Surrogate-model predictions

Compound, Theory, Remark, Result
β-Mo2N(001) covered by tetragonal WB(112), estimated r²SCAN+rVV10, -, work of interfacial separation 4.24 J/m²
cubic Co2MnSi(111) covered by orthorhombic YGe3(001), estimated r²SCAN+rVV10, -, work of interfacial separation 3.74 J/m²
Fd-3m YNi2(111) on Fd-3m Pd13Te3(111), estimated r²SCAN+rVV10, -, work of interfacial separation 4.17 J/m²
L12 VIr3(100) covered by cubic ZrMo2(111), estimated r²SCAN+rVV10, -, work of interfacial separation 6.15 J/m²
P63/mmc Ti(10-11) on Pm-3m ScAl3(110), estimated r²SCAN+rVV10, -, work of interfacial separation 3.65 J/m²
spinel ZnRh2O4(110) covered by orthorhombic SrHfO3(010), estimated r²SCAN+rVV10, -, work of interfacial separation 1.92 J/m²
orthorhombic InPO4(001) covered by rock-salt NaH(100), estimated r²SCAN+rVV10, -, work of interfacial separation 1.71 J/m²
tetragonal Zn3P2(001) covered by tetragonal MnAl(001), estimated r²SCAN+rVV10, this method failed a lab check: work of separation, work of interfacial separation 2 J/m²
Mg(0001)/anatase-type TiO2(001) stack, estimated r²SCAN+rVV10, this method failed a lab check: a work of adhesion's change between two substrates, work of separation (WoS) 1.23 J/m²
cubic GeTe(100) covered by cubic SrO(100), estimated r²SCAN+rVV10, -, work of interfacial separation 0.6 J/m²
hexagonal Hf3Al3C5(0001) covered by cubic LaPd3(111), estimated r²SCAN+rVV10, -, work of interfacial separation 3.1 J/m²
monoclinic HfSe3(10-1) covered by cubic YIr2(110), estimated r²SCAN+rVV10, this method failed a lab check: work of separation, work of interfacial separation 2.35 J/m²
monoclinic Co2Al9(001) covered by fcc Rh(100), estimated r²SCAN+rVV10, -, work of interfacial separation 5.51 J/m²
Cu3Au(111)/corundum-type Ga2O3(11−20) stack, estimated r²SCAN+rVV10, this method failed a lab check: a work of adhesion's change between two substrates, work of separation (WoS) 1.17 J/m²
Ca(111) on N-ended Ta2N(−12−11) (ε-Fe2N structure), estimated r²SCAN+rVV10, "this method has passed no lab check, and failed one on pairs that react", work of separation (WoS) 1.99 J/m²
Y(0001)/corundum-type Al2O3(11−20) stack, estimated r²SCAN+rVV10, this method failed a lab check: a work of adhesion's change between two substrates, work of separation (WoS) 2.18 J/m²
P63/mmc LaSeF(10-10) on Fd-3m Ge(110), estimated r²SCAN+rVV10, -, work of interfacial separation 0.47 J/m²
hexagonal ZrNi3(10-10) covered by fcc Pt(110), estimated r²SCAN+rVV10, -, work of interfacial separation 4.99 J/m²
rhombohedral Bi(0001) covered by D03 Fe3Si(110), estimated r²SCAN+rVV10, -, work of interfacial separation 1.09 J/m²
bcc Mo(110) covered by tetragonal Ti5Te4(100), estimated r²SCAN+rVV10, -, work of interfacial separation 1.67 J/m²
hexagonal CdSe(11-20) covered by cubic PdCu3(110), estimated r²SCAN+rVV10, this method failed a lab check: work of separation, work of interfacial separation 1.58 J/m²
monoclinic ScTaO4(110) covered by hexagonal MoC(10-10), estimated r²SCAN+rVV10, this method failed a lab check: work of separation, work of interfacial separation 1.14 J/m²
wurtz-stannite AgCd2GaS4(100) covered by orthorhombic Ag3PS4(100), estimated r²SCAN+rVV10, -, work of interfacial separation 0.64 J/m²
rutile IrO2(100) covered by cubic ScSb(100), estimated r²SCAN+rVV10, -, work of interfacial separation 3.18 J/m²